formula & space group & method & remark & result \\
\hline
Sm$_2$CuS & Cmcm & ML-r2SCAN meta-GGA & - & formation energy -1.3 eV per atom \\
In0.125Al0.3125Ga0.5625Sb/In0.5625Ga0.4375As0.875Sb0.125 on GaSb(001) & - & ML-HSE06+SOC & this method failed a lab check & hole barrier from the first layer into the second 0.3 eV \\
glassy Al$_{0.34}$N$_{0.61}$H$_{0.05}$ (density 2.860 g/cm³) & - & ML-r2SCAN meta-GGA & a learned potential made the glass & static dielectric constant 9 \\
In$_{0.0625}$Ga$_{0.9375}$As$_{0.5625}$Sb$_{0.4375}$–In$_{0.25}$Al$_{0.75}$As$_{0.875}$Sb$_{0.125}$ heterointerface (substrate: InP(001)) & - & ML-HSE06+SOC & this method failed a lab check & electron barrier from the first layer into the second 0.4 eV \\
Y$_3$Ag$_4$AlS$_8$ & C2/m & ML-r2SCAN and r2SCAN+rVV10 & - & static dielectric constant 19 \\
Ti$_3$Al (10$\bar{1}$0) [P6$_3$/mmc] on Ga$_2$Se$_3$ (010) [Cc] & - & ML-r2SCAN+rVV10 with HSE06 band edges & this method failed a lab check & electron barrier 0.8 eV \\
glassy aluminum silicon oxynitride (Si/(Al+Si) = 0.46, N/(N+O) = 0.26) & - & an ML model of a learned potential & - & density 2.8 g/cm³ \\
Nb$_3$Zn$_3$Co$_6$Bi$_4$Pt & P4mm & ML-DFT (PBEsol) & - & resistivity at 300 K 53 μΩ cm \\
LiYS2 & I-42d & ML-HSE06 hybrid DFT & - & estimated band gap 3.5 eV \\
TaAl5N4 & C2/m & ML-r2SCAN meta-GGA & - & resistivity at 300 K 29 μΩ cm \\
AlAs0.5625P0.4375/Zn0.9375Mg0.0625S0.3125Se0.6875 on GaAs(001) & - & ML-HSE06+SOC & this method failed a lab check & electron barrier from the first layer into the second 0.1 eV \\
ML Bi$_2$Se$_3$ on a CoSi$_2$ (110) electrode & - & ML-r2SCAN+rVV10 with HSE06 band edges & this method failed a lab check & electron barrier -0.6 eV \\